# Machine-learning estimates for possibly hypothetical materials (not calculations)

| Compound | Space group | Method | Remark | Highest zone-center phonon frequency [cm⁻¹] |
|---|---|---|---|---|
| Mo2O3(AsO4)2 | R-3m | ML-r²SCAN+U | without LO-TO splitting | 1074 |